Rough figures, taken from calculations and perturbed at random.

When interstitial F at the In0.5Al0.5P/In0.5Ga0.5P(001) interface (1.55×10¹⁴ per cm²) is treated with approximate r2SCAN meta-GGA, the segregation energy (from the interior of In0.5Ga0.5P) is about -0.62 eV.
Evaluating the segregation energy (from the interior of Si) for Ga replacing Ge or Si at the interface between Ge and the Si(001) substrate (1.69×10¹⁴ per cm²) with approximate HSE06 hybrid DFT gives -0.60 eV.
Q: What is the approximate r2SCAN meta-GGA segregation energy (from the interior of Ge) for Sn_Ge at the GaAs/Ge(001) heterointerface (1.55×10¹⁴ per cm²)? A: -0.30 eV.
Using approximate HSE06 hybrid DFT, we find that the segregation energy (from the interior of Si0.5Ge0.5) for Te_Ge or Te_Si at the Si0.5Ge0.5/Ge(001) heterointerface (1.55×10¹⁴ per cm²) (remark: the alloy is an ordered stand-in) is 0.10 eV.
